NiAl(110) on a corundum-structured Al₂O₃(0001) substrate | ML-r²SCAN+rVV10 (remark: this method failed a lab check) | work of separation 1.3 J m-2
amorphous Ge24As7Ga69 | ML-r²SCAN (remark: a learned potential made the glass) | total dielectric constant (electronic + ionic) 21
interface of Hg₀.₃₁₂₅Mg₀.₆₈₇₅S₀.₅Te₀.₅ with In₀.₇₅Al₀.₂₅As₀.₅P₀.₅ grown on GaSb(001) | ML-HSE06 + SOC (remark: this method failed a lab check) | conduction band offset of In₀.₇₅Al₀.₂₅As₀.₅P₀.₅ with respect to Hg₀.₃₁₂₅Mg₀.₆₈₇₅S₀.₅Te₀.₅ -0.2 eV
non-crystalline 64.5SiO₂–28MgO–7.5Ta₂O₅ (mol%) | ML-r²SCAN+rVV10 (remark: a learned potential made the glass) | density ρ 3.4 g/cm3
(0001)-oriented rhombohedral lithium lead iodide surface (space group R-3) | ML-r²SCAN+rVV10 | VBM depth below vacuum 6.6 eV
orthorhombic PdSn₂ (space group Fddd) | ML-PBEsol + SOC | room-temperature resistivity 23 μΩ·cm
interface of PbTiO₃ with AgSbO₃ grown on BaTiO₃(001) | an ML model of a dielectric-dependent hybrid + SOC (remark: this method failed a lab check) | valence band offset of PbTiO₃ with respect to AgSbO₃ 0.5 eV
monoclinic Ac₂ScInO₆ (space group P2₁/c) | ML-HSE | estimated band gap 5.7 eV